| compound | space group | system | method | remark | result |
|---|---|---|---|---|---|
| Ba12Sr4Ca6P12O29 | C2/c | - | ML-r2SCAN meta-GGA | without LO-TO splitting | top optical phonon 931 cm-1 |
| amorphous Si86Ca14 oxynitride with 75% N | - | - | ML-r2SCAN meta-GGA | a learned potential made the glass | static dielectric constant 9 |
| BaMg2Ag4Al | Pbcn, No. 60 | - | ML-r2SCAN meta-GGA | - | bulk modulus 52 GPa |
| TiNb(VO4)3 | R3c, No. 161 | - | ML-r2SCAN meta-GGA | - | static permittivity 32 |
| Tl3VPo4(110) slab | I-43m, No. 217 | - | ML-r2SCAN meta-GGA | - | ionization energy 4.7 eV |
| Ni(001) on SiC(11−20) (4H structure) | - | - | ML-r²SCAN+rVV10 | this method failed a lab check | work of separation 3.6 J/m² |
| TaN(110) contact to α-In2Se3 monolayer (octahedral In down) | - | - | ML-r²SCAN+rVV10 with HSE06 band edges | this method failed a lab check | electron barrier 0.1 eV |
| film of CdAs2O6(10-11) [P-31m] on RuAl(110) [Pm-3m] | - | - | ML-r²SCAN+rVV10 | this method failed a lab check | work of separation 2.5 J/m² |
| MoSi62Te | R3m, No. 160 | - | ML-HSE06 hybrid DFT | - | predicted band gap 0.7 eV |
| Y7Zn2Te2 | Imm2 | - | ML-GW (G0W0 from HSE06) | - | predicted band gap 0.6 eV |
| HfNb5Mo6 | P4/mmm, No. 123 | - | ML-r2SCAN meta-GGA | - | energy of formation -0.1 eV/atom |
| Co15AgN8 | Cm | - | ML-r2SCAN meta-GGA | - | predicted band gap 0.0 eV |
| film of Ca3VN3(100) [Cmcm] on GeSe(100) [Pnma] | - | - | ML-r²SCAN+rVV10 | this method failed a lab check | work of separation 1.0 J/m² |
| amorphous Hg26Se74 | - | - | ML-r²SCAN+rVV10 | a learned potential made the glass | Young's modulus 20 GPa |
| MgO(110) (rock salt type)–CuPd(110) interface | - | - | ML-r²SCAN+rVV10 | this method failed a lab check | work of separation 1.9 J/m² |
| VSe(AsSe4) | P4/n, No. 85 | neutral selenium vacancy, Se-rich | ML-r2SCAN meta-GGA | - | defect formation energy 0.7 eV |
| amorphous Zr13As41Se46 | - | - | ML-r²SCAN+rVV10 | a learned potential made the glass | Young's modulus 23 GPa |
| NaReSiO6 | R-3, No. 148 | - | ML-r2SCAN meta-GGA | - | shear modulus 34 GPa |
| Mg31ReC48 | Cm | - | ML-r2SCAN meta-GGA | - | shear modulus 65 GPa |
| SrV2O6 | P21/c | - | ML-r²SCANh | without LO-TO splitting | top optical phonon 955 cm-1 |
| Sc9Fe13Si5Ru4Pt6 | P-3, No. 147 | - | ML-r2SCAN meta-GGA | - | bulk modulus 158 GPa |
| SGe5 | R32 | - | ML-r²SCAN+rVV10 | without LO-TO splitting | top optical phonon 326 cm-1 |
| KInO2 | P63/mmc | - | ML-r2SCAN meta-GGA | - | static permittivity 10 |
| bilayer AlAgP2Se6 | - | - | ML-r²SCAN+rVV10 | this method failed a lab check | work of separation 0.26 J/m² |
| Na2ZnO2 | P21/c, No. 14 | - | ML-r²SCAN+U | - | bulk modulus 68 GPa |
| amorphous Sb24As16Te49Se11 | - | - | ML-r²SCAN+rVV10 | a learned potential made the glass | density 5.6 g/cm³ |
| C15H6CuN7S(210) slab | Pmn21, No. 31 | from the bulk band edges | ML-HSE06 hybrid DFT | - | ionization energy 5.6 eV |
| amorphous Hf88Sc12 oxynitride with 29% N | - | - | ML-r²SCAN+rVV10 | a learned potential made the glass | formation energy -3.1 eV/atom |
| Rb2Mg2CuGeO4 | Cm, No. 8 | - | ML-HSE06 hybrid DFT | - | predicted band gap 1.6 eV |
| caesium lead bromide(20-25) slab | R3c, No. 161 | - | ML-r²SCAN+rVV10 | - | surface energy 0.2 J/m2 |
| Sb(0001) contact to MoSSe monolayer (S side down) | - | - | ML-r²SCAN+rVV10 with HSE06 band edges | this method failed a lab check | electron barrier 0.1 eV |
| a-Al0.9In0.1O1.5/4H-SiC gate stack | - | - | ML-r²SCAN with hybrid band edges | a learned potential made the glass; this method failed a lab check | electron barrier 0.0 eV |